{"formula": "Sc5RuBi2", "sg": "Pnma", "xc": "ML-r2SCAN", "spin polarization of the density of states at the Fermi level [%]": 11}
{"formula": "SrAlGa2Ni2F18", "sg": "P312, #149", "xc": "ML-r2SCAN", "maximum k_t² [%]": 0.5}